formula, symmetry, functional, E_vac − E_VBM [eV]
SrLiAs (121), "Pnma, no. 62", ML-r²SCAN, 3.69
BaMg2O3 (1-10), "P-1, no. 2", ML-r²SCAN, 3.87